These calculated values have been blurred a little, so none is exact

Crystal  System  Functional  Result
α-gallium nitride  Ga$_{i}$–C$_{N}$  approximate HSE06  complex binding energy for neutral pair from neutral constituents (positive means attraction) 3.5 eV
4H-silicon carbide  Ge$_{Si}$–Be$_{Si}$  approximate HSE06  complex binding energy for Fermi level at the valence band maximum (positive means attraction) -0.24 eV